# Neural-network predictions for real and hypothetical materials (not simulated directly)

Calculations on ZnSc2Se4 (I-4, No. 82) with ML-r²SCAN+rVV10 yield a low-frequency dielectric constant of 11.1.